Surrogate-model predictions

* monoclinic hafnium dioxide (space group P2$_{1}$/c), (Re$_{Hf}$–Li$_{i}$) defect complex: ML-hybrid DFT (HSE06) (remark: shallow levels aren't counted) (+1/0) defect level above the top of the valence band 4.45 eV
* quartz (silicon dioxide) (space group P3$_{2}$21), (Ba$_{Si}$–V$_{O}$) defect complex: ML-hybrid DFT (HSE06) binding energy E$_{b}$ (Ba$_{Si}$ (q = 0) + V$_{O}$ (q = 0) -> (Ba$_{Si}$–V$_{O}$) (q = 0), energy released on pairing) 6.13 eV
* InGaZnO4 (space group P2/m), O on Ga's site next to Sc on In's site, an ordered alloy: ML-hybrid DFT (HSE06) binding energy E$_{b}$ (neutral pair from neutral constituents, energy released on pairing) 0.24 eV
* ZrO$_{2}$ (zirconium oxide) (space group P2$_{1}$/c), C diffusing interstitially, monoclinic, doubly positive: ML-estimated DFT (r2SCAN) migration barrier 1.31 eV
* bixbyite indium sesquioxide (space group Ia$\bar{3}$), (C$_{In}$–W$_{In}$) defect complex: ML-predicted hybrid DFT (HSE06) (remark: shallow levels aren't counted) (+3/+2) defect level below the bottom of the conduction band 0.22 eV
* argutite (germanium oxide), (As$_{Ge}$–Ni$_{i}$) defect complex: ML-predicted hybrid DFT (HSE06) binding energy E$_{b}$ (As$_{Ge}$ (q = +1) + Ni$_{i}$ (q = 0) -> (As$_{Ge}$–Ni$_{i}$) (q = +1), energy released on pairing) 0.31 eV
* alpha-aluminium oxide, (Fe$_{Al}$–Mg$_{Al}$) defect complex: estimated hybrid DFT (HSE06) binding energy E$_{b}$ (Fe$_{Al}$ (q = +2) + Mg$_{Al}$ (q = 0) -> (Fe$_{Al}$–Mg$_{Al}$) (q = +2), energy released on pairing) 0.43 eV
* diamond cubic Si (space group Fd-3m), interstitial C next to interstitial Cl: estimated hybrid DFT (HSE06) binding energy E$_{b}$ (Fermi energy at the conduction band edge, energy released on pairing) 2.23 eV
* c-boron nitride, (C$_{B}$–Cd$_{B}$) defect complex: surrogate hybrid DFT (HSE06) (remark: shallow levels aren't counted) (+1/0) defect level above the top of the valence band 0.58 eV
* CdTe (cadmium(II) telluride), Co diffusing interstitially, net charge 0: ML-estimated DFT (r2SCAN) migration barrier 0.34 eV
* TiSi$_{2}$ (titanium disilicide) (space group Fddd), diffusion of Ti-site F via Ti vacancies, C54: ML-DFT (r2SCAN) migration barrier 3.36 eV
* LaAlO$_{3}$ (lanthanum aluminum oxide) (space group R$\bar{3}$c), In diffusing interstitially, rhombohedral, triply positive: ML-DFT (r2SCAN) migration barrier 1.25 eV